ML estimates for real and hypothetical materials (not first-principles results).

compound; theory; remark; ΔE_form [eV per atom]
amorphous Zr37Al32Ta31 oxide; ML-r2SCAN+rVV10; a learned potential made the glass; -3.3
amorphous W₀.₆₂Y₀.₃₁B₀.₀₇O₂.₄₃; ML-r2SCAN+rVV10; a learned potential made the glass; -2.7
amorphous Mo72Ti23N5; ML-r2SCAN meta-GGA; a learned potential made the glass; 0.1
amorphous Hf72Al15Ta13 oxide; ML-r2SCAN+rVV10; a learned potential made the glass; -3.6
amorphous Al50B50 oxynitride with 50% N; ML-r2SCAN+rVV10; a learned potential made the glass; -1.9
amorphous Al69Ge31 oxide; ML-r2SCAN+rVV10; a learned potential made the glass; -2.7
amorphous Co₀.₅₈Mo₀.₃₄B₀.₀₈; ML-r2SCAN meta-GGA; a learned potential made the glass; 0.2
amorphous Fe63B14Ge16Zr7; ML-r2SCAN meta-GGA; a learned potential made the glass; 0.0
amorphous Ge₀.₅₇Sb₀.₂₃Te₀.₂; ML-r2SCAN+rVV10; a learned potential made the glass; 0.1
amorphous Mo₀.₇₅Ni₀.₁₆Y₀.₀₉; ML-r2SCAN meta-GGA; a learned potential made the glass; 0.3
amorphous Nb₀.₄La₀.₄Al₀.₂O₁.₉; ML-r2SCAN+rVV10; a learned potential made the glass; -3.3
amorphous SiBMgOxNy (Si:B:Mg = 54:35:11, O:N = 81:19); ML-r2SCAN+rVV10; a learned potential made the glass; -2.4
amorphous SiTaOxNy (Si:Ta = 91:9, O:N = 38:62); ML-r2SCAN+rVV10; a learned potential made the glass; -1.7
amorphous Al53Ta36Sc11 oxynitride with 47% N; ML-r2SCAN+rVV10; a learned potential made the glass; -2.3
amorphous Si70B21Co9; ML-r2SCAN meta-GGA; a learned potential made the glass; 0.2
amorphous Lu₀.₃₆Si₀.₂As₀.₄₄; ML-r2SCAN+rVV10; a learned potential made the glass; -0.9
amorphous Te₀.₆₃La₀.₃₃Al₀.₀₄O₁.₈₁₅; ML-r2SCAN+rVV10; a learned potential made the glass; -2.0
amorphous Ta₀.₉₁Pb₀.₀₉O₂.₃₆₅; ML-r2SCAN+rVV10; a learned potential made the glass; -2.9
amorphous Hf₀.₄₅Si₀.₃₄Y₀.₂₁O₁.₈₉₅; ML-r2SCAN+rVV10; a learned potential made the glass; -3.5
amorphous Al₀.₇₈Sb₀.₁₃P₀.₀₉; ML-r2SCAN+rVV10; a learned potential made the glass; 0.0
amorphous Mo57Al18B15Sn10; ML-r2SCAN meta-GGA; a learned potential made the glass; 0.1
amorphous Co₀.₅Al₀.₂₈Zr₀.₁₄Si₀.₀₈; ML-r2SCAN meta-GGA; a learned potential made the glass; -0.3
amorphous In₀.₆₄Si₀.₂Mg₀.₁₆O₁.₅₂; ML-r2SCAN+rVV10; a learned potential made the glass; -2.2
amorphous Sn₀.₄₇In₀.₂₈Zn₀.₂₅O₁.₆₁; ML-r2SCAN+rVV10; a learned potential made the glass; -1.7